Estimates, from a fitted model

In NbNi2 intermetallic (P6222), ML-estimated lattice thermal conductivity is 12.2 W/m·K. In PrNiSb, ML-estimated lattice thermal conductivity is 1.32 W/m·K. In Pr0.9Fe4Sb4.8Ga7.2, ML-estimated lattice thermal conductivity is 1.32 W/m·K. In GeS3Sb (R-3), ML-estimated lattice thermal conductivity is 2.67 W/m·K.